Estimates, from a fitted model

Columns: ML-estimated elastic constant C12 [GPa]; ML-estimated enthalpy of formation [eV atom⁻¹]; ML-estimated Young's modulus [gigapascals]; ML-estimated melting point [kelvin]; ML-estimated bulk modulus [GPa]
F$_{2}$ is 3.6, -0.22, 9, 78.0, 4.01
AlCoLa is 32, -0.38, 76, 1228, 62
Fe$_{4.11}$Ca$_{2.89}$ is 34, 0.04, 67, 1105, 54
Fe$_{5.71}$Ni$_{1.29}$ is 130, 0.00, 180, 1567, 143
Fe0.31Si0.69 is 90, -0.33, 300, 1594, 168
SrNaF$_{3}$ is 28, -3.7, 73, 1306, 55
Co$_{0.99}$Ca$_{0.01}$Te$_{6}$O$_{13}$ is 35, -1.2, 65, 999, 52
ErPt2B2C is 180, -0.63, 230, 2117, 218
gallium orthovanadate (GaVO$_{4}$) is 90, -2.3, 140, 1305, 111
Fe$_{2.925}$Ca$_{0.081}$Co$_{0.0035}$Mg$_{0.0656}$Al$_{1.9}$Si$_{3}$O$_{12}$ is 110, -2.8, 230, 1728, 178
Ni$_{2}$Ti$_{2}$Dy$_{2}$Se$_{9}$ is 35, -1.3, 80, 1365, 66
Si$_{0.94}$Ge$_{0.06}$O$_{2}$ is 11, -3.1, 90, 1415, 44.0
caesium magnesium fluoride (CsMgF$_{3}$) is 27, -3.6, 65, 1124, 44.4
PbMg$_{0.64}$Nb$_{0.36}$O$_{3}$ is 78, -2.1, 150, 1478, 110
CuCoS$_{2}$ is 73, -0.46, 90, 1333, 98
PrI0.75Br2.25 is 18, -2.2, 33, 958, 28.0
Hf$_{0.95}$Y$_{0.05}$O$_{1.909}$ is 150, -3.9, 250, 2695, 196
Re$_{0.08}$W$_{0.92}$ is 210, -0.01, 410, 3385, 328
Ir$_{0.6}$Co$_{0.4}$O$_{2}$ is 190, -1.0, 220, 1552, 248
Al$_{9}$Sc$_{3}$Mg$_{2}$SiC$_{9}$ is 90, -0.48, 250, 1998, 141
Pt$_{0.08}$Ir$_{0.92}$ is 230, 0.04, 460, 2465, 342
PrCrSeS6 is 29, -1.0, 53, 1109, 39.5
CCe (space group No. 225) is 49, -0.48, 110, 2218, 92
Lu2Si is 47, -0.74, 120, 2073, 78
W$_{3}$Ge$_{7}$ is 110, 0.01, 320, 1741, 182
AuNi$_{3}$ is 150, 0.00, 170, 1484, 180
Si0.4P0.6 is 47, -0.25, 130, 1344, 81
Mg$_{0.99}$Mn$_{0.01}$H$_{2}$O$_{2}$ is 43, -1.9, 90, 1013, 40.8
LaPb is 40, -0.74, 66, 1650, 52
Tl$_{7}$Fe$_{8}$Ce$_{21}$Ge$_{12}$ is 30, -0.58, 78, 1279, 62
SiMo$_{5}$O$_{2}$ is 190, -0.8, 280, 2042, 260
Ni$_{3}$EuCa$_{3}$Al$_{27}$ is 49, -0.28, 100, 1190, 76